Surrogate-model predictions

We ran ML-predicted HSE06 on the 1NN complex of C at an interstitial site with O occupying one S site in molybdenite (MoS2) [P63/mmc] and found that its binding energy with pair and constituents neutral is 0.81 eV.
We ran estimated HSE06 on an interstitial Ni atom adjacent to one Ta atom in place of a host Al atom in rhombohedral LaAlO3 and found that its binding energy (positive if they attract) (Ta_Al(+2) + Ni_i(+4) → Ta_Al–Ni_i(+6)) is -1.26 eV.
When Cd substituting for In paired with Nb at an In site in ZB InP is calculated with ML-HSE06, the binding energy of the 0 complex is 0.35 eV.
When a titanium atom occupying a gallium site paired with an extra, interstitial gallium atom in β-Ga2O3 is calculated with estimated HSE06, the binding energy (positive if they attract) (Fermi level at the host's own trapped hole's level) is -0.92 eV.